Q: What does ML-r²SCAN give for a pair of Ir_Rh and Rh_Ir antisite defects in IrRhMgSi (F-43m) (charge: 0)?
A: The site-exchange energy for two neighboring atoms is -0.16 eV.